Compound; Theory; Remark; Formation energy relative to the pure elements [eV/atom]
W-Cu glass (8 at.% Cu, balance W); ML-r²SCAN; a learned potential made the glass; 0.43
amorphous tin indium zirconium oxide (Sn0.41In0.34Zr0.25O1.83); ML-r2SCAN+rVV10; a learned potential made the glass; -2.26
amorphous Se-Hf (47 at.% Hf, balance Se); ML-r2SCAN+rVV10; a learned potential made the glass; -1.25
amorphous K37B29Si27Mg7 oxide; ML-r2SCAN+rVV10; a learned potential made the glass; -2.64
amorphous Se-As-Ge-S (25 at.% As, 20 at.% Ge and 12 at.% S, balance Se); ML-r2SCAN+rVV10; a learned potential made the glass; -0.12
amorphous As-S (34 at.% S, balance As); ML-r2SCAN+rVV10; a learned potential made the glass; 0.03
amorphous hafnium silicon yttrium lanthanum oxide (Hf0.68Si0.17Y0.12La0.03O1.925); ML-r2SCAN+rVV10; a learned potential made the glass; -3.62
amorphous zinc tin gallium indium oxide (Zn0.5Sn0.29Ga0.12In0.09O1.395); ML-r2SCAN+rVV10; a learned potential made the glass; -1.71
amorphous (Sc0.53B0.27La0.2)2O3; ML-r2SCAN+rVV10; a learned potential made the glass; -3.51
amorphous Se-Te-Ag (19 at.% Te and 7 at.% Ag, balance Se); ML-r2SCAN+rVV10; a learned potential made the glass; 0.10
amorphous Te-Lu-In-Zr (19 at.% Lu, 11 at.% In and 6 at.% Zr, balance Te); ML-r2SCAN+rVV10; a learned potential made the glass; -0.71
amorphous Si59N41 at 2.488 g/cm³; ML-r2SCAN+rVV10; a learned potential made the glass; -0.62
Co-Ti-Y glass (21 at.% Ti and 4 at.% Y, balance Co); ML-r²SCAN; a learned potential made the glass; -0.04
amorphous Na69Y17La14 oxide; ML-r2SCAN+rVV10; a learned potential made the glass; -2.47
amorphous Ta9H (mass density 3.098 g cm⁻³); ML-r2SCAN+rVV10; a learned potential made the glass; 0.43
amorphous Si40La25Ca19B16 oxynitride with 42% N; ML-r2SCAN+rVV10; a learned potential made the glass; -2.41
amorphous AlSiON (40.3 at.% Al, 3 at.% Si, 36.8 at.% O and 19.8 at.% N); ML-r2SCAN+rVV10; a learned potential made the glass; -2.49
amorphous Si57Al30Ba13 oxynitride with 80% N; ML-r2SCAN+rVV10; a learned potential made the glass; -1.57
amorphous Se-P (35 at.% P, balance Se); ML-r2SCAN+rVV10; a learned potential made the glass; 0.01
amorphous Si86La14 oxynitride with 50% N; ML-r2SCAN+rVV10; a learned potential made the glass; -2.07
amorphous Co38Nb35Sc27; ML-r²SCAN; a learned potential made the glass; 0.04
amorphous Se-Ag-Al (18 at.% Ag and 18 at.% Al, balance Se); ML-r2SCAN+rVV10; a learned potential made the glass; -0.35
amorphous ITZO (Zn:Sn:In = 44:34:22); ML-r2SCAN+rVV10; a learned potential made the glass; -1.69
amorphous Al-H (32 at.% H, balance Al, mass density 1.839 g cm⁻³); ML-r2SCAN+rVV10; a learned potential made the glass; -0.01